Estimates, from a fitted model

For each compound: ML-estimated forbidden gap [eV]; ML-estimated thermal conductivity [W/mK]; ML-estimated volume per atom [Å³]; ML-estimated melting temperature [K]
tetragonal SmBi$_{2}$O$_{4}$F (P4/mmm, no. 123) = 2.52, 1.53, 15.50, 1500
SrAs2Hg2 = 0.22, 1.40, 25.6, 1000
GaAs$_{0.97}$P$_{0.03}$ = 1.44, 20.0, 22.6, 1400
RbMg$_{2}$GaSe$_{4}$ = 2.91, 1.31, 27.9, 1200
LiGa0.3In0.7S2 = 3.53, 4.16, 21.6, 1200
Zn$_{0.32}$Na$_{0.68}$FeO$_{2}$ = 2.19, 4.47, 12.53, 1400
In0.05Ga0.95N = 3.06, 47.0, 11.69, 2100
FeOBr0.81I0.19 = 1.97, 4.40, 19.61, 1000
Zn$_{0.9}$Y$_{0.1}$O = 3.25, 8.0, 12.42, 1900
ZnB2C2 = 2.03, 20.1, 9.03, 1800
Si$_{2}$W$_{3}$S$_{4}$N$_{4}$ = 1.92, 15.1, 14.93, 1700
P$_{0.2}$Re$_{0.8}$O$_{2}$ = 1.56, 7.0, 11.37, 1700
K$_{2}$La$_{1.9}$Ce$_{0.1}$Ti$_{3}$O$_{10}$ = 3.40, 1.86, 13.16, 1900
BaZnP$_{2}$S$_{7}$ = 3.45, 1.00, 23.7, 1100
MoSiSe$_{3}$ = 1.20, 3.07, 22.1, 1200
Ga2BP3O12 = 6.95, 3.30, 12.00, 1200
Tl$_{1.6}$Li$_{0.4}$Hg$_{3}$Se$_{4}$ = 1.43, 0.269, 27.2, 750
orthorhombic TbYO$_{3}$ (Pnma, no. 62) = 5.59, 2.44, 14.07, 2500
K$_{2}$Cd$_{3}$Sn$_{2}$S$_{8}$ = 2.49, 1.02, 27.0, 1000
Cs2PdBr4 = 1.95, 0.79, 41.8, 730
La3ErFe2O9 = 2.21, 3.26, 13.19, 2100
MnC₂(AsN)₂ = 2.67, 4.11, 18.46, 660
Ba$_{7}$Ge$_{5}$S$_{15}$ = 3.16, 1.14, 26.8, 1400
NdSn₆N₉ = 1.65, 13.3, 13.30, 1700